Machine-learning estimates, not calculations

Compound; Method; Remark; Work of separation [J/m2]
NaCl-type HoAs(100)/monoclinic Ni₃Sn₄(001) interface; ML-estimated r2SCAN+rVV10; -; 1.3
cubic ScPt₃(100)/orthorhombic Bi₂TeO₅(100) interface; ML-estimated r2SCAN+rVV10; this method failed a lab check: work of separation; 1.9